Machine-learning estimates, not calculations

## TaRu(110)/RbLaO2(10-14) interface
estimated r²SCAN+rVV10 results
remark: this method failed a lab check: work of separation
work of separation: 1.36 J m⁻²

## Cmcm FeAl6(100) on P63/mmc WSe2(0001)
estimated r²SCAN+rVV10 results
remark: this method failed a lab check: work of separation
work of separation: 0.52 J m⁻²

## Bi(01-15)/In(101) interface
estimated r²SCAN+rVV10 results
work of separation: 0.68 J m⁻²

## Pm-3m PdCu3(110) on P-3m1 HfS2(0001)
estimated r²SCAN+rVV10 results
remark: this method failed a lab check: work of separation
work of separation: 1.23 J m⁻²

## TaC(110)/TiAl(101) interface
estimated r²SCAN+rVV10 results
remark: this method has passed no lab check, and failed one on pairs that react
work of separation: 4.37 J m⁻²

## Gd2BiO2(001)/PtGe(001) interface
estimated r²SCAN+rVV10 results
work of separation: 2.53 J m⁻²

## Pt2Si(101)/YB4(100) interface
estimated r²SCAN+rVV10 results
work of separation: 2.92 J m⁻²

## CoSn(0001)/Fe2O3(0001) interface
estimated r²SCAN+rVV10 results
remark: this method failed a lab check: work of separation
work of separation: 1.94 J m⁻²